Machine-learning estimates, not calculations

compound	method	remark	result
orthorhombic Nb$_{5}$B$_{6}$(010) on cubic TbAs(100)	ML-r2SCAN+rVV10	-	work per unit area to separate the interface into two free surfaces 2.6 J m-2
cubic Ir(100) on tetragonal MgH$_{2}$(110)	ML-r2SCAN+rVV10	this method failed a lab check: work of separation	work per unit area to separate the interface into two free surfaces 3.1 J m-2
cubic Cu(111) on rhombohedral Te$_{4}$O$_{9}$(0001)	ML-r2SCAN+rVV10	this method failed a lab check: work of separation	work per unit area to separate the interface into two free surfaces 1 J m-2
6H SiC(0001)B on cubic HfO$_{2}$(111)	ML-r2SCAN+rVV10	-	work per unit area to separate the interface into two free surfaces 1.5 J m-2
P-3m1 BaMg2Bi2(0001) on Pnma SrCaSi(001)	ML-r2SCAN+rVV10	-	work per unit area to separate the interface into two free surfaces 1.3 J m-2
W(110) [Im-3m] on orthorhombic PdF$_{4}$(010)	ML-r2SCAN+rVV10	this method failed a lab check: work of separation	work per unit area to separate the interface into two free surfaces 5.9 J m-2
hexagonal Tm(0001) on hexagonal MoP(10-10)	ML-r2SCAN+rVV10	-	work per unit area to separate the interface into two free surfaces 4 J m-2
P21/c SrBiO3(10-1) on Fm-3m PbS(110)	ML-r2SCAN+rVV10	-	work per unit area to separate the interface into two free surfaces 1 J m-2
cubic LaMg$_{2}$(110) on cubic FeSi(110)	ML-r2SCAN+rVV10	this method failed a lab check: work of separation	work per unit area to separate the interface into two free surfaces 3 J m-2
orthorhombic Pd$_{3}$B(001) on cubic ZnS(110)	ML-r2SCAN+rVV10	this method failed a lab check: work of separation	work per unit area to separate the interface into two free surfaces 1.3 J m-2
cubic NbIr$_{3}$(100) on orthorhombic LaScO$_{3}$(001)	ML-r2SCAN+rVV10	this method failed a lab check: work of separation	work per unit area to separate the interface into two free surfaces 2.2 J m-2
Ag(001) on Co-ended CoSi(111) (FeSi structure)	ML-r2SCAN+rVV10	this method has passed no lab check, and failed one on pairs that react	reversible work per unit area to separate the interface into two free surfaces 2.2 J m-2